Task: estimate the ML-r2SCAN+rVV10 result for TiO$_{2}$-La$_{2}$O$_{3}$-Ta$_{2}$O$_{5}$ glass (23 mol% La$_{2}$O$_{3}$ and 8.6 mol% Ta$_{2}$O$_{5}$, balance TiO$_{2}$) (remark: a learned potential made the glass).
Answer: Young modulus 99 GPa

Task: estimate the ML-r2SCAN+rVV10 result for Si$_{0.51}$C$_{0.4}$H$_{0.09}$ glass (2.301 g/cc) (remark: a learned potential made the glass).
Answer: Young modulus 161 GPa

Q: What does ML-r2SCAN+rVV10 give for Te$_{37}$S$_{31}$Si$_{21}$Sb$_{11}$ glass (remark: a learned potential made the glass)?
A: The Young modulus is 14.9 GPa.

Q: What does ML-r2SCAN+rVV10 give for amorphous Ni78Al22 oxynitride with 10% N (remark: a learned potential made the glass)?
A: The Young modulus is 117 GPa.

Task: estimate the ML-r2SCAN+rVV10 result for HfO$_{2}$-ZrO$_{2}$-SrO glass (35 mol% ZrO$_{2}$ and 14 mol% SrO, balance HfO$_{2}$) (remark: a learned potential made the glass).
Answer: Young modulus 125 GPa

Task: estimate the ML-r2SCAN+rVV10 result for amorphous Ge33Sb40S27 (remark: a learned potential made the glass).
Answer: Young modulus 36.9 GPa

Task: estimate the ML-r2SCAN+rVV10 result for Y$_{2}$O$_{3}$/La$_{2}$O$_{3}$-doped HfO$_{2}$ glass (11 mol% Y$_{2}$O$_{3}$ and 4.6 mol% La$_{2}$O$_{3}$) (remark: a learned potential made the glass).
Answer: Young modulus 134 GPa

Q: What does ML-r2SCAN+rVV10 give for HfO$_{2}$-Al$_{2}$O$_{3}$-MgO glass (22.7 mol% Al$_{2}$O$_{3}$ and 14.7 mol% MgO, balance HfO$_{2}$) (remark: a learned potential made the glass)?
A: The Young modulus is 151 GPa.

Task: estimate the ML-r2SCAN+rVV10 result for La$_{2}$O$_{3}$-HfO$_{2}$-Al$_{2}$O$_{3}$ glass (35.3 mol% La$_{2}$O$_{3}$ and 11.8 mol% Al$_{2}$O$_{3}$, balance HfO$_{2}$) (remark: a learned potential made the glass).
Answer: Young modulus 103 GPa

Q: What does ML-r²SCAN give for glassy Fe$_{60}$Co$_{24}$Ta$_{10}$P$_{6}$ (remark: a learned potential made the glass; the modulus is about 15% above a fully relaxed glass's)?
A: The Young modulus is 155 GPa.

Task: estimate the ML-r2SCAN+rVV10 result for amorphous Si35Se16Te26S23 (remark: a learned potential made the glass).
Answer: Young modulus 15.3 GPa

Task: estimate the ML-r2SCAN+rVV10 result for W$_{0.91}$Al$_{0.09}$O$_{2.01}$N$_{0.57}$ glass (remark: a learned potential made the glass).
Answer: Young modulus 66 GPa

Q: What does ML-r2SCAN+rVV10 give for Se$_{31}$Si$_{24}$Te$_{24}$Hf$_{21}$ glass (remark: a learned potential made the glass)?
A: The Young modulus is 32.9 GPa.

Q: What does ML-r2SCAN+rVV10 give for amorphous In42Ge31Ga17Sn10 oxide (remark: a learned potential made the glass)?
A: The Young modulus is 100 GPa.

Q: What does ML-r2SCAN+rVV10 give for B$_{2}$O$_{3}$-Al$_{2}$O$_{3}$-La$_{2}$O$_{3}$-SiO$_{2}$ glass (37 mol% Al$_{2}$O$_{3}$, 14.8 mol% SiO$_{2}$ and 6.5 mol% La$_{2}$O$_{3}$, balance B$_{2}$O$_{3}$) (remark: a learned potential made the glass)?
A: The Young modulus is 75 GPa.

Task: estimate the ML-r2SCAN+rVV10 result for amorphous Ti65Ta31Zn4 oxide (remark: a learned potential made the glass).
Answer: Young modulus 109 GPa